Rough figures, taken from calculations and perturbed at random

compound, space group, case, functional, remark, result
α-Al2O3, -, nearest-neighbour configuration of a single Zr atom replacing Al and one La atom in place of a host Al atom, approximate HSE06, -, E_B (neutral) 0.18 eV
4H-SiC, P63mc, silicon vacancy beside fluorine in place of one carbon atom, approximate HSE06, v_Si can rearrange into a lower defect, pair binding energy for a Fermi level at the valence band's top 2.89 eV
HfO2, Pca21, scandium on the hafnium site paired with a tantalum atom occupying a hafnium site, approximate HSE06, -, neutral complex dissociation energy 4.63 eV